ML estimates for known or invented materials (not simulated directly):

Formula  Symmetry  Case  Theory  Activation energy for migration [eV]
RuAl4  Pnnm  Al migration by the vacancy mechanism, path: the easiest  ML-r²SCAN on a learned potential's paths  0.44
monoclinic Tl2AgUSe4  P2/m  Se vacancy (Vac_Se) diffusion, path: the easiest  ML-r²SCAN+rVV10 on a learned potential's paths  0.69
monoclinic CsK(OH)2  P21  Cs vacancy (Vac_Cs) diffusion, ion charge: 2, path: the easiest  ML-r²SCAN+rVV10 on a learned potential's paths  0.37
TiAlRe6N5  R-3m  N migration by the vacancy mechanism, path: the easiest  ML-r²SCAN on a learned potential's paths  2.69